Values estimated by a neural network for possibly hypothetical materials (not calculations).

- YPb3TiS6 (space group R3), (2-1-16) surface: ML-DFT-r2SCAN surface energy per unit area 0.39 J m⁻²
- ScLi5Cl8(110) slab (space group Cmmm): ML-DFT-r2SCAN surface energy per unit area 0.21 J m⁻²